Approximate values from a learned model for real and hypothetical materials.

We ran ML-r2SCAN+U on monoclinic SrFe₄InO₇(001) surface [P2₁] (from the bulk band edges) and found that its ionization energy is 4.90 eV. When O migration by the vacancy mechanism in BaRuO3 [Pnma] (path: the easiest) is calculated with ML-r2SCAN on a learned potential's paths, the diffusion energy barrier is 1.66 eV. When monoclinic Ca₂Cu(OH)₆ [P2₁/c] is calculated with ML-r2SCAN and HSE06, the static dielectric constant is 10.7. We ran ML-r2SCAN on orthorhombic ZrWB₃ [Cmcm] and found that its predicted band-gap energy is 0.00 eV. We ran ML-r2SCAN+rVV10 on tetragonal MnPaF₆(102) surface [P4₂/mcm] and found that its ionization energy is 4.06 eV. We ran ML-r2SCAN with HSE06 band edges on Te replacing N in orthorhombic InGa₂N₃ [Cmc2₁] (remark: further charges may be stable) and found that its E(1+/0) - E_VBM is 2.19 eV. We ran ML-r2SCAN on the zinc oxide (101̄0)/Pt₃Te₄ interface and found that its specific interface energy γ_i is 1.18 J m⁻². We ran ML-r2SCAN+rVV10 on La–Zr–Y–Hf–O glass (20.8 at.% La, 7.2 at.% Zr, 5.7 at.% Y, 4.2 at.% Hf and 62.3 at.% O) (remark: a learned potential made the glass) and found that its formation energy E_f is -3.74 eV/atom. We ran ML-r2SCAN on Si–Ta–Sc–O–N glass (23.7 at.% Si, 9.5 at.% Ta, 3.3 at.% Sc, 38.1 at.% O and 25.4 at.% N) (remark: a learned potential made the glass) and found that its predicted bandgap with tail states is 2.51 eV. When monoclinic Mn₂Cr₃AsSe₈ [C2] is calculated with ML-r2SCAN, the rigidity modulus is 27.5 GPa. When tetragonal CsAlThSe₄ [P4/mmm] is calculated with ML-r2SCAN+rVV10 (remark: without LO-TO splitting), the highest optical phonon frequency at Γ is 397 cm^-1. We ran ML-r2SCAN on trigonal HfV₃Ga₂N₂(101̄1) surface [P3m1] and found that its surface energy is 1.84 J m⁻². When the InAlAs₂(110)/iridium oxide interface is calculated with ML-r2SCAN, the specific interface energy γ_i is -4.03 J m⁻². When the interface between a-Tm₀.₉Nb₀.₁O₁.₆ and gallium nitride is calculated with ML-r2SCAN with hybrid band edges (remark: a learned potential made the glass; this method failed a lab check; 4f levels left out), the conduction band offset (Tm₀.₉Nb₀.₁O₁.₆ relative to GaN) is 1.38 eV. We ran ML-r2SCAN, quasi-harmonic to first order on tetragonal CuInSnSe₄ [I4̄] and found that its r2SCAN-calculated average linear thermal expansivity at T = 300 K is 10.4 ppm/°C. We ran ML-HSE06 on tetragonal NiCo₃Cr₈Po₁₆ [P4̄m2] and found that its predicted band-gap energy is 0.00 eV.